Learned estimates of DFT results for known or invented materials (not first-principles results):

H4N14S12 (space group P-1, #2) / ML-r2SCAN+rVV10 / ΔHf: 0.21 eV/atom